Estimated by a model fitted to DFT

- Hf(10-11)/WSe2(0001) interface: ML-r2SCAN+rVV10 (remark: this method failed a lab check: work of separation) work of interfacial separation 1.6 J m-2
- Fm-3m NiSi2(111) on Fm-3m LuS(100): ML-r2SCAN+rVV10 work of interfacial separation 1.89 J m-2
- WSi2(001)/AuSn(10-10) interface: ML-r2SCAN+rVV10 work of interfacial separation 1.86 J m-2
- P63/m Nb3Te4(10-10) on C2221 Y3TaO7(100): ML-r2SCAN+rVV10 (remark: this method failed a lab check: work of separation) work of interfacial separation 1.26 J m-2
- ThCu2P2(0001)/MoSe2(0001) interface: ML-r2SCAN+rVV10 work of interfacial separation 0.58 J m-2
- P4132 Nb3Al2C(100) on P213 CoSi(100): ML-r2SCAN+rVV10 work of interfacial separation 3.6 J m-2
- Cr(100)/WC(10-10) interface: ML-r2SCAN+rVV10 work of interfacial separation 4.86 J m-2
- Fm-3m LiBr(100) on Cmm2 V2MoO8(010): ML-r2SCAN+rVV10 work of interfacial separation 0.4 J m-2